Neural-network predictions (not first-principles results):

Task: estimate the ML-r2SCAN result for crystalline HfMoN2 on amorphous Al2O3 with 4.5 O/nm² between them (remark: a learned potential made the glass).
Answer: unrelaxed work of separation 4.24 J/m²

Q: What does ML-r²SCAN with HSE06 band edges give for Nb3Ga2/4H-SiC(0001) (remark: this method failed a lab check)?
A: The electron barrier is 1.10 eV.

Q: What does ML-r2SCAN give for SBaO4(010) [Cmmm]?
A: The ionization potential is 6.23 eV.

Q: What does ML-HSE06 give for an aluminum-on-silicon substitution (Al_Si) in Mg2Si5N8 [Pmn2_1] (remark: further charges may be stable)?
A: The transition level above valence band (0/-1) is 0.78 eV.

Task: estimate the ML-r²SCAN with HSE06 band edges result for ScAl3/AlN(000-1) (remark: this method failed a lab check).
Answer: electron barrier 1.94 eV

Q: What does ML-r2SCAN give for the (100) surface of CaCd3Se4 [P-43m]?
A: The ionization potential is 5.85 eV.

Q: What does ML-HSE06 give for BaGd2MgO5 [Immm]?
A: The predicted band gap is 4.33 eV.

Q: What does ML-r²SCAN+rVV10 give for HgGaCl4 [P-1]?
A: The electron effective mass is 1.24 m_e.

Q: What does ML-r²SCAN+rVV10 give for cubic ZnSe(110) on an orthorhombic Pd2B(010) substrate (remark: this method failed a lab check)?
A: The work of separation is 1.13 J/m².

Task: estimate the ML-r²SCAN+rVV10 with HSE06 band edges result for P-3m1 SnSe2(0001) on I41/a CaMoO4(001).
Answer: valence offset (film less substrate) 1.91 eV

Task: estimate the ML-HSE06 result for LiZnBO3 [P-1].
Answer: predicted band gap 5.49 eV

Q: What does ML-r²SCAN+rVV10 give for In2SnSe5 [R-3m]?
A: The formation energy is -0.52 eV/atom.